# Approximate values from a learned model for possibly hypothetical materials

We ran ML-r²SCAN+rVV10 with HSE06 band edges on monoclinic XeF$_4$(10$\bar{2}$) grown on cubic LaAlO$_3$(110) and found that its band offset VBM(XeF$_4$) − VBM(LaAlO$_3$) is -1.07 eV.

When ordered BaZr$_{0.25}$Ti$_{0.75}$O$_3$ (space group #107) is calculated with ML-HSE06, the estimated bandgap energy is 3.53 eV.

When AlGaN$_2$(000$\bar{1}$) contacted by PtIn$_2$ is calculated with ML-r²SCAN, the interface energy is 2.22 J/m^2.

When AsCr$_3$FeO$_{12}$ (space group #5) is calculated with ML-r²SCAN+U, the bulk elastic modulus is 28.2 GPa.